Estimated by a model fitted to DFT

Pnma Co2Si(101) on R-3 MnTiO3(10-14); surrogate r2SCAN+rVV10 (remark: this method failed a lab check: work of separation); work of separation W_sep 1.66 J m-2
Im-3m W(100) on P-421m AgYTe2(101); surrogate r2SCAN+rVV10 (remark: this method failed a lab check: work of separation); work of separation W_sep 2.22 J m-2
Co(0001) on a C49-structured TiSi2(001) substrate; surrogate r2SCAN+rVV10 (remark: this method has passed no lab check, and failed one on pairs that react); work of separation W_sep 3.97 J m-2
fcc Th(100)/cubic TmAu(111) stack; surrogate r2SCAN+rVV10; work of separation W_sep 2.4 J m-2
cubic SrHg(100)/antiperovskite Ti3InN(100) stack; surrogate r2SCAN+rVV10; work of separation W_sep 1.73 J m-2
CsCl-type SmRh(110)/trigonal AlPO4(10-10) stack; surrogate r2SCAN+rVV10 (remark: this method failed a lab check: work of separation); work of separation W_sep 1.71 J m-2
Sb(0001) on a Ti-terminated Ti5Si3(10−11) substrate; surrogate r2SCAN+rVV10 (remark: this method has passed no lab check, and failed one on pairs that react); work of separation W_sep 1.88 J m-2
trigonal Ag2F(10-10)/cubic NbO(100) stack; surrogate r2SCAN+rVV10; work of separation W_sep 3.06 J m-2
V(110) on SrO(110) (rock salt structure); surrogate r2SCAN+rVV10 (remark: this method failed a lab check: a work of adhesion's change between two substrates); work of separation W_sep 1.96 J m-2
Ni(001) on OsB2(210) (ruthenium diboride structure); surrogate r2SCAN+rVV10 (remark: this method has passed no lab check, and failed one on pairs that react); work of separation W_sep 3.91 J m-2
Pm-3m MgAg(110) on P63mc GaN(11-20); surrogate r2SCAN+rVV10 (remark: this method failed a lab check: work of separation); work of separation W_sep 1.93 J m-2
spinel ZnRh2O4(111)/hexagonal perovskite Ba5Nb4O15(0001) stack; surrogate r2SCAN+rVV10; work of separation W_sep 1.98 J m-2
Fm-3m LaH2(110) on P63/mmc Zr(0001); surrogate r2SCAN+rVV10; work of separation W_sep 1.84 J m-2
CsCl-type PrCd(111)/fluorite CaF2(110) stack; surrogate r2SCAN+rVV10 (remark: this method failed a lab check: work of separation); work of separation W_sep 0.81 J m-2
cubic MgSe(100)/rhombohedral CdCN2(01-12) stack; surrogate r2SCAN+rVV10; work of separation W_sep 0.47 J m-2
I41/a CaWO4(001) on Fm-3m MgSe(100); surrogate r2SCAN+rVV10; work of separation W_sep 1.09 J m-2